| crystal | symmetry | system | method | activation energy for migration [eV] |
|---|---|---|---|---|
| ZnGa2Te4 | I-4 | Te migration by the interstitial mechanism, path: the easiest | ML-r2SCAN+rVV10 on a learned potential's paths | 0.38 |
| RbCaAl3Si5O16 | P1 | O migration by the vacancy mechanism, charge: -2, path: the easiest | ML-HSE06 on a learned potential's paths | 1.01 |
| Sr2CoGe2O7 | P-421m | Sr migration by the vacancy mechanism, charge: 2, path: the easiest | ML-HSE06 on a learned potential's paths | 1.04 |
| NdV3O9 | P21/m, #11 | Nd_i migration, ion charge: 3, path: the easiest | ML-HSE06 on a learned potential's paths | 2.08 |
| Ba3ZrUMnIO8 | C2, #5 | uranium vacancy migration, ion charge: 2, path: the easiest | ML-r2SCAN+U on a learned potential's paths | 3.29 |
| Sr5TaN5 | Pbcm, #57 | strontium vacancy migration, ion charge: 2, path: the easiest | ML-r2SCAN on a learned potential's paths | 1.01 |
| Zr3BiO | Cmcm, #63 | oxygen vacancy migration, path: the easiest | ML-r2SCAN on a learned potential's paths | 1.84 |
| La6Nb2Al4Fe3O25 | P21/c, #14 | iron vacancy migration, ion charge: 2, path: the easiest | ML-r2SCAN+U on a learned potential's paths | 2.59 |
| SrTi2O5 | C2/m | Sr migration by the vacancy mechanism, charge: 2, path: the easiest | ML-r2SCAN on a learned potential's paths | 2.50 |
| Al2SiS | I-42d, #122 | sulfur vacancy migration, ion charge: -2, path: the easiest | ML-HSE06 on a learned potential's paths | 1.94 |
| Mg2PSe | Cmmm, #65 | Mg_i migration, ion charge: 1, path: the easiest | ML-r2SCAN on a learned potential's paths | 0.44 |
| Zn4TeS3 | P-43m, #215 | S_i migration, path: the easiest | ML-HSE06 on a learned potential's paths | 0.61 |
| CdZn3S4 | I-42m, #121 | sulfur vacancy migration, ion charge: -2, path: the easiest | ML-HSE06 on a learned potential's paths | 1.48 |
| BSi7 | P-43m, #215 | silicon vacancy migration, path: the easiest | ML-r2SCAN on a learned potential's paths | 0.60 |
| Ba2GeO4 | I4/mmm, #139 | barium vacancy migration, ion charge: 2, path: the easiest | ML-r2SCAN on a learned potential's paths | 1.86 |
| NiIrSb6 | C2/m | Ni migration by the interstitial mechanism, path: the easiest | ML-r2SCAN+rVV10 on a learned potential's paths | 1.30 |
| MoC | P63/mmc | C migration by the vacancy mechanism, path: the easiest | ML-r2SCAN on a learned potential's paths | 2.56 |
| SrLaON | Pbcm, #57 | Sr_i migration, ion charge: 1, path: the easiest | ML-HSE06 on a learned potential's paths | 0.36 |
| Sr2SnO4 | I4/mmm, #139 | oxygen vacancy migration, ion charge: -2, path: the easiest | ML-HSE06 on a learned potential's paths | 0.46 |
| Sr5Sn2N6 | Pbam, #55 | Sr_i migration, ion charge: 2, path: the easiest | ML-HSE06 on a learned potential's paths | 0.73 |
| RuIn | P213, #198 | Ru_i migration, path: the easiest | ML-r2SCAN on a learned potential's paths | 0.61 |
| V6O11 | P-1 | O migration by the interstitial mechanism, path: the easiest | ML-r2SCAN on a learned potential's paths | 0.57 |
| K2Ag2SiS4 | Fddd | Ag migration by the vacancy mechanism, charge: 1, path: the easiest | ML-r2SCAN on a learned potential's paths | 0.70 |
| IrBiS | P213 | S migration by the interstitial mechanism, path: the easiest | ML-HSE06 on a learned potential's paths | 1.03 |
| Ca3TaAs3O | Pnma, #62 | calcium vacancy migration, ion charge: 2, path: the easiest | ML-HSE06 on a learned potential's paths | 0.91 |
| V5Te4 | P-1, #2 | vanadium vacancy migration, ion charge: 3, path: the easiest | ML-r2SCAN+rVV10 on a learned potential's paths | 1.79 |
| Be2Cd2TeSe3 | Cm, #8 | cadmium vacancy migration, ion charge: 2, path: the easiest | ML-r2SCAN+rVV10 on a learned potential's paths | 0.71 |
| YNi3Zn9 | C2/m | Ni migration by the vacancy mechanism, path: the easiest | ML-r2SCAN on a learned potential's paths | 1.35 |
| Y3AlO6 | Cmc21, #36 | oxygen vacancy migration, ion charge: -2, path: the easiest | ML-r2SCAN on a learned potential's paths | 0.78 |
| CoZr3Ge8 | Pm-3m | Ge migration by the interstitial mechanism, path: the easiest | ML-r2SCAN on a learned potential's paths | 0.30 |
| Mg4ZnSe5 | P21, #4 | selenium vacancy migration, ion charge: -2, path: the easiest | ML-r2SCAN+rVV10 on a learned potential's paths | 1.24 |
| ZnIn2SnN4 | I-42m, #121 | nitrogen vacancy migration, ion charge: -3, path: the easiest | ML-HSE06 on a learned potential's paths | 1.58 |